Na₂CeCaSe₄ (#10); ML-r2SCAN+rVV10; average electron effective mass 32 m0
Ga₀.₇₅In₀.₂₅Sb/InSb₀.₃₁₂₅P₀.₆₈₇₅ heterostructure, pseudomorphic on In₀.₅Al₀.₅Sb(110); ML-HSE06 + SOC (remark: this method failed a lab check); conduction band offset (InP₀.₆₈₇₅Sb₀.₃₁₂₅ relative to In₀.₂₅Ga₀.₇₅Sb) -0.43 eV